According to ML-r²SCAN with HSE06 band edges, Cd on the Al site in CdAl₂O₄ [Fd3̄m] (remark: further charges may be stable) has a transition level above valence band (0/-1) of 1.39 eV.
According to ML-r²SCAN with HSE06 band edges, a Si monovacancy in SiAs₂O₇ [P2₁] (remark: further charges may be stable) has a transition level above valence band (0/-1) of 2.40 eV.
At the ML-r²SCAN with HSE06 band edges level, W incorporated on the P sublattice in BeZn₂P₆ [Pna2₁] (remark: further charges may be stable) shows a transition level above valence band (0/-1) of 1.28 eV.
According to ML-r²SCAN with HSE06 band edges, Ni on Sn's site in Cu6Zn3Sn3Se4S8 [Cm] (remark: further charges may be stable) has a transition level above valence band (0/-1) of 0.35 eV.
According to ML-r²SCAN with HSE06 band edges, a F interstitial in PbFCl-type SrIF (remark: further charges may be stable) has a transition level above valence band (0/-1) of 1.51 eV.
At the ML-hybrid DFT (HSE06) level, Nb incorporated on the Si sublattice in Ca₂SiO₄ [Pnma] (remark: further charges may be stable) shows a transition level above valence band (0/-1) of 5.73 eV.
At the ML-r²SCAN with HSE06 band edges level, N on O's site in YZnAsO [P4/nmm] (remark: further charges may be stable) shows a transition level above valence band (0/-1) of 0.00 eV.
According to ML-r²SCAN with HSE06 band edges, a H interstitial defect in BaWTeO₅F₂ [P2₁/c] (remark: further charges may be stable) has a transition level above valence band (0/-1) of 4.09 eV.
According to ML-r²SCAN with HSE06 band edges, N incorporated on the O sublattice in LiNbO₂ [R3m] (remark: further charges may be stable) has a transition level above valence band (0/-1) of 0.08 eV.
According to ML-r²SCAN with HSE06 band edges, interstitial B in CuBO2 [I-42d] (remark: further charges may be stable) has a transition level above valence band (0/-1) of 2.43 eV.
According to ML-r²SCAN with HSE06 band edges, Rb vacancy in RbOH [Pnma] (remark: further charges may be stable) has a transition level above valence band (0/-1) of 1.70 eV.
At the ML-r²SCAN+rVV10 with HSE06 band edges level, a Ni monovacancy in NiPt₃P₈ [R3̄] (remark: further charges may be stable) shows a transition level above valence band (0/-1) of 0.13 eV.
According to ML-r²SCAN with HSE06 band edges, Li incorporated on the Sr sublattice in SrErGaO₄ [P2₁2₁2₁] (remark: further charges may be stable; 4f levels left out) has a transition level above valence band (0/-1) of 1.22 eV.
At the ML-r²SCAN+rVV10 with HSE06 band edges level, S on Al's site in Al4SnS7 [Pc] (remark: further charges may be stable) shows a transition level above valence band (0/-1) of 1.36 eV.
At the ML-r²SCAN+rVV10 with HSE06 band edges level, N incorporated on the O sublattice in WO₂Cl₂ [Pmc2₁] (remark: further charges may be stable) shows a transition level above valence band (0/-1) of 1.64 eV.
At the ML-hybrid DFT (HSE06) level, a Pd monovacancy in Cs₂Pd₃S₄ [Fddd] (remark: further charges may be stable) shows a transition level above valence band (0/-1) of 1.06 eV.